Values estimated by a neural network for materials that may not exist:

LiAg₂Sc (Fm3̄m, #225) | ML-r2SCAN, from the Fermi surface | mean intraband plasma frequency 5.8 eV
Ti₃SiNi₂ (Cmmm, #65) | ML-r²SCAN | plasma energy 2.8 eV
Co₂Ni₃Cu (P4/mmm, #123) | ML-r²SCAN | plasma energy 6.6 eV
YMg₂Pt₂ (Pmmn, #59) | ML-r²SCAN | plasma energy 4.5 eV